A fitted model's guesses for materials that may not exist

monolayer InSe on Ag(111) by ML-r²SCAN+rVV10 with HSE06 band edges (remark: this method failed a lab check) -> electron barrier height 0.14 eV